| compound | symmetry | system | theory | remark | result |
|---|---|---|---|---|---|
| junction between SrHfO3 and Sr0.5Pb0.5TiO3 grown on YLuO3(001) | - | - | an ML model of a dielectric-dependent hybrid+SOC | this method failed a lab check | valence band offset of SrHfO3 with respect to Sr0.5Pb0.5TiO3 -1.43 eV |
| CsAgS(100) surface | Pmma | - | ML-r²SCAN+rVV10 | - | valence band maximum below the vacuum level 3.70 eV |
| cubic CaF2 (111)/cubic RbGeI3 (110) | - | - | ML-r²SCAN+rVV10 | this method failed a lab check | work of separation per unit area 0.14 J m⁻² |
| Nd9Al2FeO18 | P-1 | - | ML-r2SCAN | - | bulk elastic modulus 137 GPa |
| Sr5Li3CaAl9Zn | R-3m | - | ML-r2SCAN | - | bulk elastic modulus 40.2 GPa |
| Li2SrAl3(110) surface | Cmcm | - | ML-RPBE | - | RPBE adsorption energy of N -0.91 eV |
| amorphous Zr0.5Mg0.35B0.15O0.871N0.469 | - | - | ML-r²SCAN+rVV10 | a learned potential made the glass | density (d) 4.41 g/cm3 |
| Sm7Mo7O30 | P-1 | paired Mo-on-Sm and Sm-on-Mo antisites, charge: 0 | ML-r²SCAN+U | - | swap energy ΔE_swap for two nearby atoms 2.72 eV |
| Mo17O47 | P2/m | - | ML-r2SCAN | - | formation energy -2.10 eV atom⁻¹ |
| ZrNb2V3Si9Tc13 | Fmmm | - | ML-r2SCAN | - | plasma frequency ω_p 2.88 eV |
| Sn3Si2N8 | P21/c | (100) surface, from the bulk band edges | ML-r²SCAN+U | - | valence band maximum below the vacuum level 5.84 eV |
| La2ScZr4S10 | Cm | - | ML-r2SCAN | - | predicted energy gap 0.00 eV |